Surrogate-model predictions

When I41/amd YSi2(001) on P63/mmc MgMoN2(10-12) is calculated with estimated r2SCAN+rVV10 (remark: this method failed a lab check: work of separation), the work of separation is 2.85 J/m². We ran estimated r2SCAN+rVV10 on P-3m1 SiTe2(10-10) on Cmc21 K2Se3(110) (remark: this method failed a lab check: work of separation) and found that its work of separation is 0.28 J/m². When Pm-3m Fe4N(100) on P63/mmc WS2(0001) is calculated with estimated r2SCAN+rVV10 (remark: this method failed a lab check: work of separation), the work of separation is 1.44 J/m². When the FeAs2(010)/Ca2Al2O5(010) interface is calculated with estimated r2SCAN+rVV10, the work of separation is 1.06 J/m². When the Cr2AlC(0001)/Cr(100) interface is calculated with estimated r2SCAN+rVV10, the work of separation is 4.26 J/m². When Ga(010) deposited on W-ended WC(0001) (tungsten carbide type) is calculated with estimated r2SCAN+rVV10 (remark: this method has passed no lab check, and failed one on pairs that react), the work of separation is 3.57 J/m². We ran estimated r2SCAN+rVV10 on the Sr(10-10)/LuPd(100) interface and found that its work of separation is 2.05 J/m². When the Pt(111)/TiRu(100) interface is calculated with estimated r2SCAN+rVV10, the work of separation is 5.89 J/m². We ran estimated r2SCAN+rVV10 on the NbIr(110)/Si(110) interface (remark: this method failed a lab check: work of separation) and found that its work of separation is 4.05 J/m². When Ir(001) deposited on B-ended TiB2(0001) (aluminium diboride type) is calculated with estimated r2SCAN+rVV10 (remark: this method has passed no lab check, and failed one on pairs that react), the work of separation is 5.46 J/m². When the SrZn2P2(0001)/MoO3(100) interface is calculated with estimated r2SCAN+rVV10, the work of separation is 0.6 J/m². We ran estimated r2SCAN+rVV10 on the monoclinic BiVO4(010)/Cs2O(0001) interface and found that its work of separation is 0.62 J/m². When the HfGe2(010)/TmTl(111) interface is calculated with estimated r2SCAN+rVV10, the work of separation is 2.32 J/m². When the NbPd3(001)/ilmenite-type CaSnO3(10-14) interface is calculated with estimated r2SCAN+rVV10 (remark: this method failed a lab check: work of separation), the work of separation is 2.7 J/m². When the MnSb(10-11)/Ge(110) interface is calculated with estimated r2SCAN+rVV10 (remark: this method failed a lab check: work of separation), the work of separation is 1.74 J/m². When the ThGe(100)/Ti8C5(0001) interface is calculated with estimated r2SCAN+rVV10, the work of separation is 3.04 J/m². When the YNiBi(110)/CuAlS2(110) interface is calculated with estimated r2SCAN+rVV10, the work of separation is 1.05 J/m². When the FePd(101)/TiSb2(101) interface is calculated with estimated r2SCAN+rVV10, the work of separation is 2.44 J/m². When the Pt2Ge3(100)/Mg(10-11) interface is calculated with estimated r2SCAN+rVV10, the work of separation is 2.31 J/m². When the Mg(10-11)/SrNbO3(100) interface is calculated with estimated r2SCAN+rVV10, the work of separation is 1.12 J/m². We ran estimated r2SCAN+rVV10 on the MnPt(001)/Ni3N(0001) interface and found that its work of separation is 4.31 J/m². When the Ru(0001)/K2S3(010) interface is calculated with estimated r2SCAN+rVV10 (remark: this method failed a lab check: work of separation), the work of separation is 2.72 J/m². When the VIr3(110)/PrMg(100) interface is calculated with estimated r2SCAN+rVV10, the work of separation is 4.19 J/m². When the LaGa2(0001)/Ba3V2O8(0001) interface is calculated with estimated r2SCAN+rVV10 (remark: this method failed a lab check: work of separation), the work of separation is 0.64 J/m². We ran estimated r2SCAN+rVV10 on the VTc(110)/K2UO4(001) interface (remark: this method failed a lab check: work of separation) and found that its work of separation is 1.03 J/m². We ran estimated r2SCAN+rVV10 on the Hf3Ge(100)/Bi2SiO5(100) interface (remark: this method failed a lab check: work of separation) and found that its work of separation is 4.44 J/m². When the Co2FeAl(110)/Ti3InN(110) interface is calculated with estimated r2SCAN+rVV10, the work of separation is 4.54 J/m². We ran estimated r2SCAN+rVV10 on the YbIn(111)/Mg3Sb2(10-11) interface (remark: this method failed a lab check: work of separation) and found that its work of separation is 1.09 J/m². We ran estimated r2SCAN+rVV10 on the B6O(01-12)/BaSrTi2O6(100) [perovskite (110)] interface and found that its work of separation is 2.16 J/m². When the Ba3In2O6(001)/As2Se3(010) interface is calculated with estimated r2SCAN+rVV10, the work of separation is 0.42 J/m². When P21/m MoTe2(001) on R-3m RbLuSe2(0001) is calculated with estimated r2SCAN+rVV10 (remark: this method failed a lab check: work of separation), the work of separation is 0.33 J/m². We ran estimated r2SCAN+rVV10 on the ZnSe2(100)/HgCdTe2(100) [zincblende (110)] interface and found that its work of separation is 0.41 J/m².